{"compound": "PdAg2Au6", "space_group": "C2/m", "method": "ML-r²SCAN", "intraband plasma frequency [eV]": 7.12}
{"compound": "strontium nickel germanide SrNi3Ge2", "space_group": "No. 194", "method": "ML-r²SCAN", "intraband plasma frequency [eV]": 4.92}
{"compound": "strontium copper indium silicide Sr2Cu4InSi3", "space_group": "No. 115", "method": "ML-r²SCAN", "intraband plasma frequency [eV]": 5.42}
{"compound": "erbium sulfide Er5S7", "space_group": "No. 12", "method": "ML-r²SCAN", "intraband plasma frequency [eV]": 2.27}
{"compound": "ordered Cu2Si0.75Ge0.25", "space_group": "No. 63", "method": "ML-r²SCAN", "intraband plasma frequency [eV]": 5.51}
{"compound": "Gd3HfNbTl7Co", "space_group": "P321", "method": "ML-r²SCAN", "intraband plasma frequency [eV]": 2.55}
{"compound": "Ba3PtAu2", "space_group": "Cmmm", "method": "ML-r²SCAN", "intraband plasma frequency [eV]": 4.16}
{"compound": "Zr4ScFe26As14N2", "space_group": "C2/m", "method": "ML-r²SCAN", "intraband plasma frequency [eV]": 1.38}
{"compound": "Ge3AgSi", "space_group": "No. 12", "method": "ML-r²SCAN", "intraband plasma frequency [eV]": 2.04}
{"compound": "YMg6 intermetallic", "space_group": "No. 125", "method": "ML-r²SCAN", "intraband plasma frequency [eV]": 4.20}
{"compound": "Zr2Co3Sn intermetallic", "space_group": "No. 166", "method": "ML-r²SCAN", "intraband plasma frequency [eV]": 2.88}
{"compound": "Nd3InC", "space_group": "Pm-3m", "method": "ML-r²SCAN", "intraband plasma frequency [eV]": 1.49}
{"compound": "LaZrIr intermetallic", "space_group": "No. 129", "method": "ML-r²SCAN", "intraband plasma frequency [eV]": 4.60}
{"compound": "La2NiAl6 intermetallic", "space_group": "No. 225", "method": "ML-r²SCAN", "intraband plasma frequency [eV]": 3.32}
{"compound": "Mg3ZnCoCu4Ni3", "space_group": "Pmm2", "method": "ML-r²SCAN", "intraband plasma frequency [eV]": 4.28}
{"compound": "Ba3Ag2Sn4", "space_group": "C2/m", "method": "ML-r²SCAN", "intraband plasma frequency [eV]": 2.46}
{"compound": "Mg3Au4", "space_group": "I4mm", "method": "ML-r²SCAN", "intraband plasma frequency [eV]": 6.87}
{"compound": "strontium bismuth arsenide Sr4BiAs2", "space_group": "No. 122", "method": "ML-r2SCAN+rVV10", "intraband plasma frequency [eV]": 1.71}
{"compound": "MgCuSn4Ir5 intermetallic", "space_group": "No. 166", "method": "ML-r²SCAN", "intraband plasma frequency [eV]": 4.80}
{"compound": "SrAg2Sn2 intermetallic", "space_group": "No. 12", "method": "ML-r²SCAN", "intraband plasma frequency [eV]": 5.09}
{"compound": "Ta3Mo2Rh intermetallic", "space_group": "No. 65", "method": "ML-r²SCAN", "intraband plasma frequency [eV]": 4.11}
{"compound": "Ac20Nb2Ge3Te15", "space_group": "No. 174", "method": "ML-r2SCAN+rVV10", "intraband plasma frequency [eV]": 1.40}
{"compound": "Si2Sn6Ir7Pt", "space_group": "Pm", "method": "ML-r²SCAN", "intraband plasma frequency [eV]": 4.01}
{"compound": "Y2Hf2CuAu6 intermetallic", "space_group": "No. 123", "method": "ML-r²SCAN", "intraband plasma frequency [eV]": 3.95}